Estimates, from a fitted model

Table. ML-estimated phonon thermal conductivity [W/mK].
Eu0.3Sr0.7Zn2Sb2 | 1.3
Ca5Ga2N6 | 4.3
Pt12P5 | 1.7
MnNdP | 6.2
RuGe0.79Sb2Te0.21 | 2.1
SnP0.03As0.97 | 6.1
Si2Ag2Sb2Se3S5 | 0.68
InCu0.59Ag0.41Te2 | 2.0